Please note that all values here are machine-learned estimates of the indicated method's results, not actual calculations or measurements. Some random noise has been added.

If you need the relaxed separation work for Cu(111) on B-ended TaB₂(0001) (aluminium diboride structure) with silicon at 13.5 atoms per nm² where the two meet (remark: not checked against measurements), surrogate DFT (r2SCAN) gives 1.5 J m-2.
For the vacancy-dopant cluster Bi2Sn2V in Si-I (remark: all defects neutral), the cumulative binding energy at the surrogate hybrid DFT (HSE06) level of theory is about 5.1 eV.
The surrogate hybrid DFT (HSE06) Eb for neutral pair from neutral constituents (positive = bound) for a vacancy of In next to Bi on As's site in CuAu-I ordered InGaAs2 (P-4m2, an ordered alloy) is 0.77 eV.
Based on surrogate DFT (r2SCAN), the relaxed work of separation (cost per unit area of detaching the film, with the impurity on the more favourable face) for an interface holding an amount of boron equivalent to 0.83 ML between Al(001) and Al₂O₃(0001) (corundum structure) (remark: not checked against measurements) is estimated at 0.72 J m-2.
For the complex formed when the chlorine interstitial joins the Be2V complex in Ge (remark: all defects neutral), the stepwise interstitial binding energy at the surrogate hybrid DFT (HSE06) level of theory is 4.1 eV.
Entry for the Ta_i-Te_Se complex in 2H-WSe2: surrogate hybrid DFT (HSE06) binding energy (positive means attraction) for neutral pair from neutral constituents = 0.3 eV.
Result for a vacancy of Se next to Zn on W's site in 2H-WSe2 (P63/mmc), surrogate hybrid DFT (HSE06) level, binding energy (neutral defects, energy released on pairing): 1.6 eV.
What does surrogate hybrid DFT (HSE06) give for the binding energy of the complex (> 0 is attractive) for neutral pair from neutral constituents of the (Ti(i) + Si(O)) complex in fluorite ceria? 1.6 eV.
For the solute segregation energy (energy with the dopant at its preferred interface site less that with it in the semiconductor) of an interface between Re (hcp) and SiGe(001) containing one copper atom in an interstitial position (remark: an idealized interface), surrogate DFT (r2SCAN) yields -1.4 eV.
For H on Ge's site next to interstitial Pd in zinc-blende SiGe (F-43m, an ordered alloy), the pairing energy for neutral pair from neutral constituents (positive if bound) at the surrogate hybrid DFT (HSE06) level of theory is about 3.06 eV.
The predicted binding energy (positive if they attract) (between neutral defects) for a substitutional rhenium impurity neighboring interstitial carbon in Si, using surrogate hybrid DFT (HSE06), is 2.6 eV.
For a system consisting of an interstitial chlorine atom at an interface site in the ScPt₃/Si(001) stack (remark: an idealized interface), the surrogate DFT (r2SCAN) segregation energy (best interface site versus semiconductor bulk, negative values favour pile-up) is about -2.9 eV.
The surrogate hybrid DFT (HSE06) result for the total cluster binding energy of a cluster of two Bi and one Sb substituted next to a vacancy in diamond cubic elemental silicon (remark: all defects neutral) is about 5.2 eV.
Our surrogate DFT (r2SCAN) estimate of the interface segregation energy (lowest-energy interface site minus semiconductor bulk site) for the Hf_i defect in the interfacial region of Hf₃Ge₂/Si(001) (remark: an idealized interface) is -2.6 eV.
Turning to Ru(0001) in contact with IrSi(011) (MnP structure) across an interface containing nitrogen at 0.58 monolayer coverage (remark: not checked against measurements), the surrogate DFT (r2SCAN) relaxed work of adhesion amounts to 1.7 J m-2.
In surrogate hybrid DFT (HSE06), the association energy (positive if bound) for neutral pair from neutral constituents associated with the phosphorus–carbon complex (P_Sn–Cᵢ) in cassiterite (tin(IV) oxide) is 3.50 eV.
